Approximate values: calculated results with some random noise added.

For diffusion of Ir-site In via Ir vacancies in iridium (Ir), the approximate r2SCAN vacancy formation energy (E_vf) is 1.83 eV.
The table lists the approximate HSE06 E_bind (isolated defects minus complex) for neutral defects for a complex of a N atom occupying an O lattice site and an O monovacancy in cuprite (dicopper oxide) as -0.09 eV.
The short answer is that the approximate r2SCAN (Ansatz, unrelaxed, spin orbit: False) impurity segregation energy from the bulk for In for Ge in plane 2 (site 3, with 2 Ge and 2 Si as neighbours) at a contact of amorphous Ti0.50(Si,Ge)0.50 on Si0.5Ge0.5, sample 5 is -0.7 eV.
For the 2D heterostructure bismuth triiodide/BiClTe (remark: this method failed a lab check: barrier for holes), the VBO (BiClTe − BiI3) at the approximate r2SCAN+rVV10 with HSE06 band edges level of theory is 1.04 eV.
Applied to the 2D heterostructure Mo0.25W0.75S2/HfSSe (remark: this method failed a lab check: barrier for holes), approximate r2SCAN+rVV10 with HSE06 band edges gives the VBO (HfSSe − Mo0.25W0.75S2) as about 0.00 eV.
If you need the E_bind (isolated defects minus complex) for n-type limit, E_F = E_c for N on O's site next to Nb on Sn's site in rutile SnO2 (P42/mnm), approximate HSE06 gives about 0.52 eV.
For the Cu interstitial at the interface between GaAs and the Ge(001) substrate (1.55 × 10¹⁴ atoms per square centimeter) (remark: another sort of site lies lower), we find the approximate HSE06 E(impurity in GaAs) − E(impurity in Ge) to be about 0.33 eV.
Method: approximate r2SCAN+rVV10 with HSE06 band edges; property: CBO (BiOCl − MoS2); structure: the 2D heterostructure bismuth oxychloride/molybdenum disulfide; value: -0.46 eV.
Approximate r2SCAN predicts the segregation energy at the most favourable site for Zr in Ru at 850 K to be -0.98 eV.
Q: What is the approximate r2SCAN (Ansatz, on VASP's structure, k points: 4) shift in the Schottky barrier for electrons for Si-site Ga at the junction of amorphous Ti0.50(Si,Ge)0.50 with Si0.5Ge0.5 (sample no. 13, layer 1, site no. 1, local environment: 2 Ge, 2 Si)? A: about 0.08 eV.
The approximate r2SCAN result for the impurity energy on the Ga sublattice in the first atomic plane of GaN, referenced to the principal interfacial site of Mn incorporated on Ga or In sites at the In0.25Ga0.75N/GaN(0001) heterojunction interface (2.85 × 10¹⁴ atoms per square centimeter) (remark: a nearly equal site gives another shift) is 0.07 eV.
Modelling As on N's site next to Be on Ga's site in wurtzite GaN (P63mc) (remark: As_N–Be_Ga can rearrange into a lower defect) with approximate HSE06, one finds that the (+1/0) donor level above the valence band is 0.94 eV.
